Approximate values: calculated results with some random noise added.

Density functional theory with approximate HSE06 hybrid DFT puts the energy barrier for migration within the (0 0 1) plane for interstitial In (In$_\text{i}$) diffusion in hexagonal GaN (P6$_{3}$mc, No. 186, wurtzite, q = +1) (remark: In r2SCAN a form with the displaced host atom further from the guest, or the host further rearranged, lies up to 0.2 eV below the lowest compact form) at about 1.25 eV.
Based on approximate r2SCAN meta-GGA, the maximum saddle-point energy of jumps in which the solute moves for diffusion of Si-site P via Si vacancies in cubic SiC (F-43m, No. 216, 3C, q = +1) (remark: In r2SCAN the search met a form with two or more host atoms on other elements' sites, 3.4 eV under the path's top; The program warned of excitonic_instability at the lowest form or on the highest hop, so an electronic state may not be the lowest; At the highest saddle the closed shell isn't the lowest electronic state; If the spin changes on the way, to 2 unpaired electrons, the barrier in r2SCAN could be as low as 5.68 eV; If the spin changes on the way, to 2 unpaired electrons, the barrier in HSE06 could be as low as 6.40 eV) is estimated at about 6.4 eV.
Evaluating the partitioning energy (bulk Si$_{0.5}$Ge$_{0.5}$ minus bulk Ge) for the Si$_{0.5}$Ge$_{0.5}$/Ge(001) heterojunction with an interfacial Ge or Si atom replaced by Sn (1.55 × 10¹⁴ atoms per square centimeter) (remark: the alloy is an ordered stand-in) with approximate r2SCAN meta-GGA gives about 0.0 eV.
For an interfacial C_Ge or C_Si defect in the Si$_{0.5}$Ge$_{0.5}$/Si(111) heterostructure (1.95 × 10¹⁴ atoms per square centimeter) (remark: the alloy is an ordered stand-in), approximate r2SCAN meta-GGA gives the change in the band offsets of Si$_{0.5}$Ge$_{0.5}$ relative to Si as about -0.09 eV.
The table lists the approximate r2SCAN+rVV10 with HSE06 band edges hole barrier from WS$_{2}$ into ZrSSe for monolayer ZrSSe stacked on monolayer WS$_{2}$ (remark: this method failed a lab check: barrier for holes) as 0.44 eV.
Evaluating the shift in the Schottky barrier for electrons for B for Si in the film (site 11, with 5 Ti and 3 Si as neighbours) at a contact of amorphous Ti0.33Si0.67 on Si, sample 4 with approximate r2SCAN (VASP, relaxed) gives about -0.17 eV.
What does approximate HSE06 + spin-orbit coupling give for the hole barrier from In$_{0.4375}$Al$_{0.25}$Ga$_{0.3125}$As$_{0.4375}$Sb$_{0.5625}$ into GaSb of In0.4375Al0.25Ga0.3125As0.4375Sb0.5625/GaSb on GaSb(001)? about -0.2 eV.
[approximate r2SCAN meta-GGA] The ΔE$_{seg}$ (GaAs bulk → interface) for a substitutional B impurity (Al or Ga site) at the Al$_{0.5}$Ga$_{0.5}$As/GaAs(001) interface (1.56 × 10¹⁴ atoms per square centimeter) is 0.1 eV.
In the case of the AgTaO$_{3}$–BaTiO$_{3}$ heterointerface, pseudomorphic on BaTiO$_{3}$(001), the hole barrier from AgTaO$_{3}$ into BaTiO$_{3}$ from approximate dielectric-dependent hybrid + spin-orbit coupling is 0.18 eV.
The electron barrier from ZrSe$_{3}$ into WSe$_{2}$ that approximate r2SCAN+rVV10 with HSE06 band edges assigns to monolayer WSe$_{2}$ stacked on monolayer ZrSe$_{3}$ is about 1.2 eV.
Going by approximate r2SCAN meta-GGA, the upper bound on the 3D migration barrier for interstitial N (N$_\text{i}$) diffusion in hexagonal MoS$_{2}$ (P6$_{3}$/mmc, No. 194, bulk 2H, q = 0, unpaired electrons: 1) should be 2.67 eV.
According to approximate PBE0, the ε(+/0) − E$_{v}$ for the P–B complex (PSi–BSi) in β-Si$_{3}$N$_{4}$ equals about 0.6 eV.
If approximate HSE06 hybrid DFT is used for K migration by the interstitial mechanism in ZnO (P63mc, wurtzite, charge +1), the resulting energy barrier for migration within the (0 0 1) plane is about 0.6 eV.
Result for La migration by the interstitial mechanism in In2O3 (Ia-3, bixbyite, charge +3), approximate r2SCAN meta-GGA level, 3D migration barrier: about 2.91 eV.
